# Surrogate-model predictions for materials that may not exist (not first-principles results)

## a-Co₈₇Al₃B₁₀
ML-r2SCAN results
remark: a learned potential made the glass
dens.: 8.46 g/cm^3

## non-crystalline (Ta₂O₅)₀.₈₁₅(HfO₂)₀.₁₄₈(Ga₂O₃)₀.₀₃₇
ML-r²SCAN+rVV10 results
remark: a learned potential made the glass
dens.: 7.54 g/cm^3

## non-crystalline (TeO₂)₀.₇(HfO₂)₀.₁₉(SiO₂)₀.₁₁
ML-r²SCAN+rVV10 results
remark: a learned potential made the glass
dens.: 5.74 g/cm^3

## non-crystalline (In₂O₃)₀.₂₇₄(GeO₂)₀.₃₆₉(SnO₂)₀.₃₅₇
ML-r²SCAN+rVV10 results
remark: a learned potential made the glass
dens.: 6.12 g/cm^3

## non-crystalline (B₂O₃)₀.₃₈₉(GeO₂)₀.₃₁₉(SiO₂)₀.₂₀₈(ZnO)₀.₀₈₃
ML-r²SCAN+rVV10 results
remark: a learned potential made the glass
dens.: 2.56 g/cm^3

## amorphous Zr75La14Ti11 oxide
ML-r²SCAN+rVV10 results
remark: a learned potential made the glass
dens.: 5.48 g/cm^3

## non-crystalline Si₀.₅₁Y₀.₂₅La₀.₁₈Zr₀.₀₆O₀.₇₁₄N₀.₇₁₄
ML-r²SCAN+rVV10 results
remark: a learned potential made the glass
dens.: 4.48 g/cm^3

## amorphous Si93P7 oxide
ML-r²SCAN+rVV10 results
remark: a learned potential made the glass
dens.: 2.23 g/cm^3

## amorphous Si77Zr23 oxynitride with 17% N
ML-r²SCAN+rVV10 results
remark: a learned potential made the glass
dens.: 3.05 g/cm^3

## non-crystalline (Al₂O₃)₀.₂₅₈(ZrO₂)₀.₄₀₃(HfO₂)₀.₂₆₄(BaO)₀.₀₇₅
ML-r²SCAN+rVV10 results
remark: a learned potential made the glass
dens.: 5.59 g/cm^3

## non-crystalline Ga₁₀Ge₁₂Sb₄Te₇₄
ML-r²SCAN+rVV10 results
remark: a learned potential made the glass
dens.: 5.51 g/cm^3

## a-Zr₆₉Al₁₃Si₁₈
ML-r2SCAN results
remark: a learned potential made the glass
dens.: 5.77 g/cm^3